Surrogate-model predictions

According to ML-HSE06, substitutional tungsten on the hafnium sublattice paired with tungsten substituting for hafnium in monoclinic HfO2 has a binding energy (positive if they attract) (between neutral defects) of 0.17 eV.